Rough figures, taken from calculations and perturbed at random

compound & symmetry & case & method & remark & result \\
\hline
α-Al2O3 & - & F at an O site next to a Mg_Al substitution & approximate HSE06 & - & neutral-state association energy 8.15 eV \\
HfZrO4 & Pc & nearest-neighbour configuration of one Ti atom in place of a host Hf atom and Sc occupying one Hf site, an ordered alloy & approximate HSE06 & the host may rearrange around Sc_Hf–Ti_Hf(+2); the host may rearrange around Sc_Hf(+1) & energy released by the reaction Sc_Hf(+1) + Ti_Hf(+1) → Sc_Hf–Ti_Hf(+2) 0.73 eV \\
h-BN & P63/mmc & complex of the Be_B substitutional defect and one B atom in place of a host N atom at nearest-neighbour separation & approximate HSE06 & - & transition level below conduction band (0/-1) 2.78 eV \\
β-Si3N4 & P63/m & N monovacancy paired with Hf occupying one Si site at nearest-neighbour distance & approximate HSE06 & - & binding energy when E_F lies at the valence band's top 1.17 eV \\
HfO2 & - & diffusing Sn interstitials with charge 0, monoclinic & approximate r2SCAN & - & migration energy (along [1 0 1]) 1.95 eV \\
Si2N2O & Cmc21 & Ge migration by the interstitial mechanism, orthorhombic, charge +2 & approximate r2SCAN & - & migration barrier (along [0 0 1]) 0.95 eV \\
3C-SiC & F-43m & vacant Si site paired with the Si vacancy at nearest-neighbour distance & approximate HSE06 & v_Si–v_Si(0) can rearrange into a lower defect; v_Si–v_Si(-2) can rearrange into a lower defect & transition level above valence band (0/-2) 2.13 eV \\
MgO & Fm-3m & Na at a site normally held by Mg adjacent to a single Mg vacancy & approximate HSE06 & - & transition level below conduction band (+1/0) 5.91 eV \\
CaF2 & Fm-3m & migration of interstitial lanthanum, fluorite-type, charge +3 & approximate r2SCAN & - & migration barrier (in all three dimensions) 3.36 eV \\
monoclinic ZrO2 & P21/c & F substituting for O with the Hf_Zr substitutional defect as its nearest neighbour & approximate HSE06 & - & pair binding energy at total charge +1 -0.01 eV \\
Ga2O3 & - & O-site Cl with an adjacent O vacancy [+1], β-phase & approximate r2SCAN & - & migration barrier (along [0 1 0]) 3.63 eV \\
2H-MoS2 & P63/mmc & Ti occupying one Mo site as a nearest neighbour of the V_Mo defect & approximate HSE06 & - & pair binding energy for a Fermi level at mid-gap 0.67 eV \\
InGaZnO4 & P2/m & N atom occupying an O site paired with a Sn atom occupying a Ga site, an ordered alloy & approximate HSE06 & - & binding energy (Fermi level at the conduction band's bottom) 1.07 eV \\
alpha-quartz GeO2 & P3121 & Hf substituting for Ge directly beside N occupying one O site & approximate HSE06 & - & E(0/-1) − E_VBM 3.89 eV \\
wurtzite BeO & - & empty Be lattice site directly beside B at a site normally held by Be & approximate HSE06 & - & binding energy with pair and constituents neutral 7.56 eV \\
InGaAs2 & P-4m2 & interstitial Mn atoms carrying total charge +2, ordered zinc-blende, unpaired electrons: 5 & approximate HSE06 & - & migration enthalpy (within the (0 0 1) plane) 0.59 eV \\
bixbyite In2O3 & - & -3 state of La on In moving with a neighbouring V_In & approximate r2SCAN & - & energy barrier for diffusion (excluding formation) (in all three dimensions) 3.01 eV \\
SnO2 & P42/mnm & vacancy-mediated fluorine diffusion, rutile, on O's site, paired with a vacancy of O, charge +1 & approximate r2SCAN & The lowest form has the vacancy as far from the guest as the definition allows, so they may repel, and be kept together only by the definition; In r2SCAN, at the highest saddle, a mostly filled level lies 0.13 eV above the host's conduction edge, so with that method's gap the defect may not hold this charge there & diffusion barrier (in all three dimensions) 2.51 eV \\
2H-WS2 & - & Cl_S-V_W complex & approximate HSE06 & - & E_B (neutral) 2.81 eV \\
wurtzite AlN & - & C_N-V_N pair & approximate HSE06 & - & binding energy of the complex formed via C_N(-1) + v_N(0) → C_N–v_N(-1) 0.15 eV \\
InP & F-43m & diffusing Na interstitials carrying total charge +1, zinc-blende & approximate HSE06 & - & migration barrier (in all three dimensions) 1.08 eV \\
zinc-blende GaP & F-43m & Zn on Ga's site next to interstitial H & approximate HSE06 & - & fixed-charge binding energy for Zn_Ga(-1) + H_i(-1) → Zn_Ga–H_i(-2) -0.35 eV \\
diamond cubic Si & Fd-3m & Sb on Si's site next to interstitial Si & approximate HSE06 & - & equilibrium binding energy at the valence band's top -0.73 eV \\
zinc-blende BAs & - & As-on-B substitution next to one Si atom in place of a host B atom & approximate HSE06 & - & ε(0/-1) − E_V 1.4 eV \\